Machine-learning estimates for real and hypothetical materials (not simulated directly)

Formula & Space group & Case & Theory & Remark & Result \\
\hline
SrTh4(AsO4)6 & R-3 & (0001)-oriented surface, from the bulk band edges & ML-r²SCAN & - & ionisation energy 7.26 eV \\
N-terminated antiperovskite-structured Ti3AlN(001) with a Ti(0001) overlayer & - & - & ML-r²SCAN+rVV10 & this method failed a lab check & interfacial cleavage energy 3.74 J/m2 \\
Y5Cu3 & P4/mmm & - & ML-r²SCAN & - & rigidity modulus 31.9 GPa \\
YMo2Ga2 & P4/nmm & (112)-oriented surface & ML-r²SCAN & - & workfunction 4.10 eV \\
La6Y2Mg2Te3O12 & R-3 & - & ML-r²SCAN+rVV10 & - & effective hole mass 1.20 mₑ \\
LuV2Zn2BiO10 & C2/c & - & ML-HSE & - & ε_inf 4.09 \\
Hf4Rh7Si6 & Im-3m & - & ML-r²SCAN & - & rigidity modulus 111 GPa \\
AgTlZrF6 & P-31c & - & ML-r²SCAN & - & effective mass of electrons 0.80 mₑ \\
scheelite-structured SrMoO4(112) with a Sb(0001) overlayer & - & - & ML-r²SCAN+rVV10 with HSE06 band edges & - & Schottky barrier to the conduction band 1.27 eV \\
CsS2 & C2/c & - & ML-r²SCAN and r²SCAN+rVV10 & - & ε_inf 3.51 \\
a-Nd0.8Mg0.2O1.4 on GaN & - & - & ML-r²SCAN with hybrid band edges & a learned potential made the glass; this method failed a lab check; 4f levels left out & conduction band offset (Nd0.8Mg0.2O1.4 relative to GaN) 1.38 eV \\
LaHgO(TaO4) & C2/c & - & ML-r²SCAN & - & effective hole mass 2.96 mₑ \\
non-crystalline (Zn0.83Mg0.17)O & - & - & ML-r²SCAN+rVV10 & a learned potential made the glass & modulus of elasticity 91 GPa \\
ThFe3Ga2 & Cmmm & (201)-oriented surface & ML-r²SCAN & - & workfunction 3.85 eV \\
KLi3S2 & P-3m1 & - & ML-r²SCAN+rVV10 & - & effective hole mass 1.27 mₑ \\
Hf6RuGa2 & P321 & (03-32)-oriented surface & ML-r²SCAN & - & surface energy per unit area 1.97 J/m2 \\
non-crystalline tin aluminum calcium oxide (Sn0.46Al0.33Ca0.21O1.625) & - & - & ML-r²SCAN+rVV10 & a learned potential made the glass & energy of formation ΔE_f -2.47 eV per atom \\
C5H5AuClOP & Fdd2 & - & ML-r²SCAN+rVV10 & - & isotopically pure average lattice thermal conductivity at 300 K (r2SCAN, BTE) 0.90 W/m-K \\
Mo3Ni20B6 & Imm2 & (100) surface & ML-r²SCAN & - & workfunction 4.94 eV \\
Sc12Al2GeOs15 & P4/nmm & (101) surface & ML-r²SCAN & - & workfunction 3.87 eV \\
Mg5Cu3AgPd5 & C2221 & - & ML-r²SCAN & - & formation energy -0.42 eV per atom \\
solid solution of manganese in nickel at a temperature of 550 K & - & - & ML-r²SCAN & - & Gibbs free energy of grain boundary segregation -0.21 eV \\
KCoPdF6 & P312 & - & ML-HSE & - & estimated bandgap 3.95 eV \\
Hg2Cr3IrS8 & P4332 & - & ML-r²SCAN & - & bulk modulus B 92 GPa \\
Ga2AlSb3 & I-4m2 & neutral Ga vacancy, Ga-rich & ML-r²SCAN+rVV10 & - & E_f 2.42 eV \\
Ti2MoPt & P4/mmm & (113) surface & ML-r²SCAN & - & surface energy per unit area 2.46 J/m2 \\
NaBa3Y3Si6O20 & Ama2 & - & ML-DD-r²SCANH with spin-orbit coupling & - & estimated bandgap 8.34 eV \\
junction between In0.0625Ga0.9375As0.125Sb0.875 and InAs, coherently strained to (001)-oriented GaSb & - & - & ML-HSE06+SOC & this method failed a lab check & conduction band offset of InAs with respect to In0.0625Ga0.9375As0.125Sb0.875 -0.68 eV \\
F-43m CdSe(110) on Cmcm MgTi2O5(001) & - & - & ML-r²SCAN+rVV10 with HSE06 band edges & - & valence band offset of CdSe with respect to MgTi2O5 1.65 eV \\
W & Pm-3n & dilute Cr solute & ML-r²SCAN & - & solution energy relative to the elemental solute 0.40 eV \\
non-crystalline Se-Ge-As (30 at.% Ge and 21 at.% As, balance Se) & - & - & ML-r²SCAN & a learned potential made the glass & ε(0) 12.5 \\
Pb(110)–single-layer SnS interface & - & - & ML-r²SCAN+rVV10 & - & rigid work of separation 0.48 J/m2 \\